Estimates for ideal, clean interfaces

At the ML-estimated r2SCAN+rVV10 level, Fm-3m Mg2Ge(110) on P-4m2 InGaP2(100) [zincblende (110)] shows a work of separation of 1.04 J/m².
According to ML-estimated r2SCAN+rVV10, a film of tetragonal BaTiO3(210) on orthorhombic PbO(100) has a work of separation of 0.64 J/m².
At the ML-estimated r2SCAN+rVV10 level, NiAl(110) on Ga2O3(010) (β-gallia structure) (remark: this method failed a lab check: a work of adhesion's change between two substrates) shows a work of separation of 2.78 J/m².
At the ML-estimated r2SCAN+rVV10 level, a film of tetragonal AgTaF6(001) on tetragonal Na2HgO2(110) shows a work of separation of 0.61 J/m².
According to ML-estimated r2SCAN+rVV10, a film of hexagonal La(0001) on cubic ZrN(100) has a work of separation of 2.09 J/m².
At the ML-estimated r2SCAN+rVV10 level, a film of cubic Pb(100) on hexagonal Hf5Si3(10-10) shows a work of separation of 2.23 J/m².
According to ML-estimated r2SCAN+rVV10, a film of tetragonal AuI(001) on tetragonal BaO2(001) has a work of separation of 0.29 J/m².
According to ML-estimated r2SCAN+rVV10, a film of orthorhombic BaCO3(101) on tetragonal SrZnF4(001) has a work of separation of 0.78 J/m².
According to ML-estimated r2SCAN+rVV10, a film of orthorhombic ZrSi(010) on hexagonal ZrNi3(10-10) has a work of separation of 4.11 J/m².
At the ML-estimated r2SCAN+rVV10 level, P-3m1 Ag2F(01-11) on P-6m2 WC(10-11) shows a work of separation of 2.61 J/m².
According to ML-estimated r2SCAN+rVV10, a film of orthorhombic ScAlN2(110) [wurtzite (10-10)] on cubic AgBr(100) has a work of separation of 1.08 J/m².
At the ML-estimated r2SCAN+rVV10 level, a film of orthorhombic PdF4(100) on cubic CdTe(111)A shows a work of separation of 3.06 J/m².